Predictions of a model fitted to DFT for materials that may not exist (not simulated directly):

1. Ni14CoGe (space group I4/mmm): ML-DFT-r2SCAN bulk modulus 215 GPa
2. Co20Pd3B6 (space group Fm-3m): ML-DFT-r2SCAN bulk modulus 222 GPa
3. Hf3Mg9Tc3WN18 (space group P1): ML-DFT-r2SCAN bulk modulus 175 GPa
4. K7SrSi2Ag16Ge14 (space group I4/mmm): ML-DFT-r2SCAN bulk modulus 49 GPa